Predictions of a model fitted to DFT for known or invented materials (not simulated directly).

1. LiMg2Sc2Mn3O10 (R3m): ML-r2SCAN+U zero-point energy 70.3 meV/atom
2. Co(BiF$_4$)$_2$ (#15): ML-r2SCAN+U+rVV10 zero-point energy 42.4 meV/atom
3. MgZn$_2$Cd$_3$S$_6$ (#117): ML-r²SCAN zero-point energy 36.8 meV/atom
4. Rb$_2$CuF$_6$ (#71): ML-r2SCAN+U zero-point energy 44.1 meV/atom
5. Y2MnRuO7 (Imma): ML-r2SCAN+U zero-point energy 66.3 meV/atom
6. Pd$_2$OF$_2$ (#14): ML-r2SCAN+rVV10 zero-point energy 53.6 meV/atom
7. Bi$_2$Hf$_2$O$_5$Se$_2$ (#139): ML-r²SCAN zero-point energy 46.4 meV/atom
8. MnSiS$_4$ (#12): ML-r2SCAN+rVV10 zero-point energy 50.9 meV/atom
9. NiBi$_3$ (#62): ML-r2SCAN+rVV10 zero-point energy 16.1 meV/atom
10. CsBa(GeO$_3$)F (#189): ML-r²SCAN zero-point energy 49.2 meV/atom
11. TlCaMo2O8 (C2/c): ML-r²SCAN zero-point energy 64.6 meV/atom
12. Co8Rh4C14N7 (P21/c): ML-r²SCAN zero-point energy 92 meV/atom
13. Sr3ScGaAsN3 (P21): ML-r2SCAN+rVV10 zero-point energy 46.3 meV/atom
14. In2WO6 (P-31m): ML-r2SCAN+U zero-point energy 67.0 meV/atom
15. Mg3MnN3 (R-3m): ML-r²SCAN zero-point energy 70.1 meV/atom
16. caesium tantalate (CsTaO$_3$) (#12): ML-r²SCAN zero-point energy 58.3 meV/atom
17. Na$_2$Ca$_4$(O$_2$)$_5$ (#59): ML-r²SCAN zero-point energy 58.1 meV/atom
18. MgZr(AsO4)2 (I-4m2): ML-r²SCAN zero-point energy 77 meV/atom
19. NaSrYBr$_6$ (#163): ML-r2SCAN+rVV10 zero-point energy 20.0 meV/atom
20. Sr$_4$RhTaO$_8$ (#65): ML-r²SCAN zero-point energy 56.0 meV/atom
21. La(BrCO2)3 (R3m): ML-r²SCAN zero-point energy 93 meV/atom
22. GdTiO4Cl (C2/m): ML-r²SCAN zero-point energy 61.9 meV/atom
23. Ca$_6$Sb$_7$Cl$_{18}$F$_{38}$ (#89): ML-r²SCAN zero-point energy 45.7 meV/atom
24. NaLaVO$_6$ (#62): ML-r2SCAN+rVV10 zero-point energy 62.8 meV/atom
25. Rb$_2$VF$_6$ (#63): ML-r2SCAN+U zero-point energy 44.8 meV/atom
26. NaTlO$_2$ (#81): ML-r²SCAN zero-point energy 47.4 meV/atom
27. SrGe(BO$_3$)$_2$ (#148): ML-r²SCAN zero-point energy 101 meV/atom
28. Nb$_{10}$C$_7$ (#12): ML-r²SCAN zero-point energy 67.7 meV/atom
29. HfSc$_2$V$_2$C$_3$ (#12): ML-r²SCAN zero-point energy 66.9 meV/atom
30. K$_3$BP$_2$ (#127): ML-r2SCAN+rVV10 zero-point energy 41.2 meV/atom
31. thulium tantalate (TmTaO$_4$) (#13): ML-r²SCAN zero-point energy 67.6 meV/atom
32. Rb$_2$ZnZrSeS$_3$ (#8): ML-r²SCAN zero-point energy 28.6 meV/atom